# Machine-learning estimates for real and hypothetical materials (not calculations)

formula  symmetry  case  theory  surface energy [J m-2]
tetragonal Ti6MoPd  I4/mmm  (1 1 2)-oriented surface  ML-DFT-r2SCAN  2.11
triclinic In7Ga3  P-1  (1 0 2)-oriented surface  ML-DFT-r2SCAN  0.38